Machine-learning estimates, not calculations

Q: What does surrogate HSE06 give for a single N atom replacing O paired with an empty Hf lattice site at nearest-neighbour distance in baddeleyite-type HfO2?
A: The pair binding energy (N_O(-1) + v_Hf(-4) → N_O–v_Hf(-5)) is -1.02 eV.